compound; method; remark; estimated gap without tail states [eV]
a-Si₀.₁₃P₀.₅₆Se₀.₀₆S₀.₂₅; ML-r2SCAN+D3; a learned potential made the glass; 1.9